Machine-learning estimates, not calculations

Crystal  Functional  Remark  W_sep [J/m²]
orthorhombic PtGe(011) grown on orthorhombic Cu3Sn(001)  surrogate r2SCAN+rVV10  -  1.7
hexagonal Cd(0001) grown on 3C-Ag(111)  surrogate r2SCAN+rVV10  -  1.7
InSe(0001) [P6_3/mmc] grown on rhombohedral TlBiTe2(01-12)  surrogate r2SCAN+rVV10  -  0.2
TiO2(101) [I4_1/amd] grown on orthorhombic TlF(001)  surrogate r2SCAN+rVV10  -  0.6
rhombohedral GeSb2Te4(0001) grown on rhombohedral KLaO2(10-14)  surrogate r2SCAN+rVV10  -  0.4
hexagonal LaCu2(10-10) grown on C49 HfGe2(021)  surrogate r2SCAN+rVV10  -  2.6
cubic YP(100) grown on C49 ZrSi2(001)  surrogate r2SCAN+rVV10  -  1.3
CsCl-type TbMg(100) grown on TaN(10-10) [P-6m2]  surrogate r2SCAN+rVV10  -  3
hexagonal Ru(10-11) grown on rhombohedral LiPb(01-12)  surrogate r2SCAN+rVV10  -  2.8
cubic NiAl(110) grown on monoclinic BiScO3(010)  surrogate r2SCAN+rVV10  this method failed a lab check: work of separation  1.8
tetragonal CdGeAs2(110) grown on trigonal BaMg2Bi2(0001)  surrogate r2SCAN+rVV10  -  0.7
orthorhombic Ag2BaSnS4(001) grown on monoclinic Zn3Mo2O9(101)  surrogate r2SCAN+rVV10  -  0.5
fcc Cu(110) grown on monoclinic Nb2Se(001)  surrogate r2SCAN+rVV10  -  1.9
orthorhombic Nb2B3(111) grown on body-centered cubic Ta(100)  surrogate r2SCAN+rVV10  -  4.3
rhombohedral HgIn(01-12) grown on orthorhombic LaOS(201)  surrogate r2SCAN+rVV10  this method failed a lab check: work of separation  0.7
cubic NbC(100) grown on hexagonal La(0001)  surrogate r2SCAN+rVV10  -  2.5